# Predictions of a model fitted to DFT for possibly hypothetical materials (not first-principles results)

When KInSe2 in Fdd2 is calculated with ML-HSE06, the electronic permittivity is 4.68.
We ran ML-r2SCAN+rVV10 on Be3CrO6 (beryllium chromium oxide) in #113 (remark: without LO-TO splitting) and found that its highest zone-center phonon is 1085 cm⁻¹.
When the (21-30) surface plane of MgZr3TaV2 intermetallic in #143 is calculated with ML-r2SCAN+rVV10, the work function is 3.74 eV.
When glassy zirconium silicon magnesium oxynitride (Zr0.43Si0.43Mg0.14O1.671N0.126) is calculated with ML-r2SCAN with HSE06's shift (remark: a learned potential made the glass; this method failed a lab check), the estimated Tauc gap is 4.79 eV.